Crystal	Space group	Case	Theory	Remark	Result
AlGeO6Ta (100) surface	Pbcn	-	ML-DFT-r2SCAN	-	specific surface energy 1.38 J m⁻²
KTaSiO5	C2/c	-	ML-DFT-r2SCAN	-	hole mass 3.6 m_e
film of largely disordered ReTl on amorphous HfO2, with 4.5 O/nm² at the interface	-	-	ML-DFT-r2SCAN	a learned potential made the glass; this method failed a lab check	effective work function (EWF) 4.72 eV
GaP(110) (F-43m) grown on Ca4Bi2O(001) (I4/mmm)	-	-	ML-r2SCAN+rVV10	this method failed a lab check	W_sep 0.51 J m⁻²
Fe2GeN4Zn	Pc	iron diffusing interstitially, ion charge: 2, path: the easiest	ML-HSE06 on a learned potential's paths	-	diffusion barrier 1.13 eV
MgN4ReSc (001) surface	P4122	-	ML-DFT-r2SCAN	-	ionization potential (IP) 5.21 eV
Ru	P63/mmc	dilute Au solute	ML-DFT-r2SCAN	-	E_sol relative to the pure solute element 1.45 eV
Al4F27Ge4NO2	P1	-	ML-DFT-HSE06	-	estimated energy gap 3.96 eV
Al2Au3Ba	P6/mmm	-	ML-PBEsol with spin–orbit coupling	-	resistivity ρ at 300 K 29.6 μΩ cm
NiSi2(111)/ML BiOI contact	-	-	ML-r2SCAN+rVV10	-	ideal work of separation (unrelaxed) 0.28 J m⁻²
K3Mo12O40P	I23	-	ML-r2SCAN+U	-	formation energy per atom -1.99 eV/atom
SrHfO3(001) (Pnma) grown on MoSe2(0001) (P63/mmc)	-	-	ML-r2SCAN+rVV10	this method failed a lab check	W_sep 0.41 J m⁻²
interface of PbTiO3 with Ba0.5Sr0.5Zr0.25Hf0.75O3, pseudomorphic on CaZr0.5Sn0.5O3(001)	-	-	an ML model of a dielectric-dependent hybrid with spin–orbit coupling	this method failed a lab check	ΔE_v (PbTiO3 relative to Ba0.5Sr0.5Zr0.25Hf0.75O3) 1.51 eV
diiron silicide (0001) surface	P-3m1	-	ML-BEEF-vdW, on RPBE's structures	-	E_ads(O) from BEEF-vdW -0.44 eV
Li12Sm21BiTeS35	P-42m	-	ML-r2SCAN+rVV10	-	bulk elastic modulus 67 GPa
amorphous Bi63Si37 oxide	-	-	ML-r2SCAN+rVV10	a learned potential made the glass	ρ 6.73 g/cm^3